Surrogate-model predictions

Formula	Theory	Remark	Result
D03 LaMg$_3$(100)/cubic BaS(100) interface	ML-predicted r2SCAN+rVV10	this method failed a lab check: work of separation	ideal work of separation (W$_{sep}$) 0.64 J/m2
zircon-type HfSiO$_4$(100)/cubic CdSe(110) interface	ML-predicted r2SCAN+rVV10	-	ideal work of separation (W$_{sep}$) 0.82 J/m2
Fd-3m Bi2Ir2O7(100) on P63mc AlN(11-20)	ML-predicted r2SCAN+rVV10	this method failed a lab check: work of separation	ideal work of separation (W$_{sep}$) 2.06 J/m2
Cr(110) bonded to SrMoO$_4$(001)	ML-predicted r2SCAN+rVV10	this method failed a lab check: a work of adhesion's change between two substrates	separation work 1.52 J/m2